ML-r2SCAN predicts that amorphous As82Mn7Ti6Ta5 oxynitride with 37% N (remark: a learned potential made the glass) has an estimated gap with tail states of 1.99 eV.

ML-r2SCAN gives a-Al$_{22.14}$Ge$_{14.02}$Ta$_{0.74}$O$_{63.1}$ (remark: a learned potential made the glass) an estimated gap with tail states of 3.78 eV.

ML-r2SCAN+D3 predicts that amorphous Se0.65O0.24Ge0.11 (remark: a learned potential made the glass) has an estimated gap without tail states of 1.90 eV.

ML-r2SCAN predicts that amorphous yttrium silicon oxynitride (Si/(Y+Si) = 0.39, N/(N+O) = 0.2) (remark: a learned potential made the glass) has an estimated gap with tail states of 3.57 eV.